Approximate values: calculated results with some random noise added.

The predicted ΔE_c (β-Al₀.₇₅In₀.₂₅GaO₃ relative to β-AlIn₀.₅Ga₀.₅O₃) for the β-AlIn₀.₅Ga₀.₅O₃/β-Al₀.₇₅In₀.₂₅GaO₃ heterojunction, coherently strained to (010)-oriented β-AlIn₀.₅Ga₀.₅O₃, using approximate dielectric-dependent hybrid + SOC, is about 0.4 eV.
For the GaAs/Si₀.₁₂₅Ge₀.₈₇₅ heterojunction, coherently strained to (110)-oriented GaAs (remark: this method failed a lab check: barrier for electrons), the ΔE_c (Si₀.₁₂₅Ge₀.₈₇₅ relative to GaAs) at the approximate HSE06 + SOC level of theory is about 0.10 eV.
For the GaP/In₀.₁₂₅Ga₀.₈₇₅P heterojunction, coherently strained to (001)-oriented GaP, the ΔE_c (In₀.₁₂₅Ga₀.₈₇₅P relative to GaP) expected from approximate HSE06 + SOC is about -0.4 eV.
In approximate HSE06 + SOC, the ΔE_c (Ge₀.₈₇₅Sn₀.₁₂₅ relative to Al₀.₀₆₂₅Ga₀.₉₃₇₅As₀.₁₈₇₅P₀.₆₂₅Sb₀.₁₈₇₅) associated with the Al₀.₀₆₂₅Ga₀.₉₃₇₅As₀.₁₈₇₅P₀.₆₂₅Sb₀.₁₈₇₅/Ge₀.₈₇₅Sn₀.₁₂₅ heterojunction, coherently strained to (110)-oriented GaAs (remark: this method failed a lab check: barrier for electrons) is about -0.6 eV.
Evaluating the ΔE_c (Ge relative to In₀.₄₃₇₅Al₀.₀₆₂₅Ga₀.₅P) for the In₀.₄₃₇₅Al₀.₀₆₂₅Ga₀.₅P/Ge heterojunction, coherently strained to (110)-oriented Ge (remark: this method failed a lab check: barrier for electrons) with approximate HSE06 + SOC gives -0.22 eV.
In the approximate HSE06 + SOC description of the Hg₀.₁₈₇₅Zn₀.₈₁₂₅S₀.₇₅Te₀.₂₅/GaAs heterojunction, coherently strained to (110)-oriented GaAs (remark: this method failed a lab check: barrier for electrons), the ΔE_c (GaAs relative to Hg₀.₁₈₇₅Zn₀.₈₁₂₅S₀.₇₅Te₀.₂₅) is 0.23 eV.
The value we adopt for the approximate dielectric-dependent hybrid + SOC ΔE_c (β-AlGaO₃ relative to β-Al₀.₂₅Ga₁.₇₅O₃) of the β-Al₀.₂₅Ga₁.₇₅O₃/β-AlGaO₃ heterojunction, coherently strained to (010)-oriented β-AlGaO₃ is 0.70 eV.
With exchange and correlation described by approximate HSE06 + SOC, the ΔE_c (Al₀.₅₆₂₅Ga₀.₄₃₇₅As₀.₉₃₇₅Sb₀.₀₆₂₅ relative to GaAs) for the GaAs/Al₀.₅₆₂₅Ga₀.₄₃₇₅As₀.₉₃₇₅Sb₀.₀₆₂₅ heterojunction, coherently strained to (001)-oriented GaAs is 0.2 eV.
Using approximate HSE06 + SOC, we find that the ΔE_c (Al₀.₄₃₇₅Ga₀.₅₆₂₅As₀.₃₇₅P₀.₆₂₅ relative to GaAs) for the GaAs/Al₀.₄₃₇₅Ga₀.₅₆₂₅As₀.₃₇₅P₀.₆₂₅ heterojunction, coherently strained to (001)-oriented GaAs is 0.19 eV.
Approximate HSE06 + SOC puts the ΔE_c (In₀.₆₈₇₅Al₀.₃₁₂₅As relative to InAs) for the InAs/In₀.₆₈₇₅Al₀.₃₁₂₅As heterojunction, coherently strained to (110)-oriented InP at about 0.37 eV.
